None of the values below was calculated or measured; each is a machine-learned estimate of what the named method would yield. Some random noise has been added.

The relaxed interfacial work of separation that estimated DFT (r2SCAN) assigns to an interface holding F at an areal density of 9.0 nm^-2 between AgMg(110) and zinc metatitanate (0001) (remark: not checked against measurements) is about 0.7 J m⁻².
With exchange and correlation described by estimated r²SCAN+rVV10, the relaxed interfacial work of separation for titanium nitride (001) on Ti-terminated titanium aluminum carbide 312 (0001) with 1.0e15 atoms/cm² of B trapped beneath the film (remark: this method has passed no lab check, and failed one on pairs that react) is 2.5 J m⁻².
For the work of separation of the nickel monoaluminide (110)/TiO2-terminated strontium titanate (001) interface with 6.6 Cl atoms per square nanometre (remark: not checked against measurements), estimated DFT (r2SCAN) yields about 0.5 J m⁻².
System: a film of ruthenium(0001) on yttrium fluoride (001) with an amount of S equivalent to 0.43 ML at the interface (remark: not checked against measurements); functional: estimated DFT (r2SCAN); interfacial work of separation: 0.12 J m⁻².
As for polar orthorhombic hafnia-type hafnium oxide (110) coated with titanium aluminide (101), with 2.1e14 F atoms per square centimetre at the boundary (remark: not checked against measurements), the relaxed separation work (lower of the values for leaving the impurity on the film or on the substrate) with estimated DFT (r2SCAN) comes out at about 1.39 J m⁻².
Density functional theory with estimated r²SCAN+rVV10 puts the film-substrate work of separation (including relaxation, with the impurity remaining on the surface where it is more stable) for a layer of cerium(111) on a substrate of C54-type titanium disilicide (111) with Mg impurities at 3.7e14 cm⁻² sandwiched between them (remark: this method has passed no lab check, and failed one on pairs that react) at 2.60 J m⁻².
[estimated DFT (r2SCAN)] The work of separation (relaxed, with the impurity staying on whichever surface gives the lower energy) for palladium(001) on calcium oxide (001) with 5.3 atoms/nm² of P where the two meet (remark: not checked against measurements) is about 0.6 J m⁻².
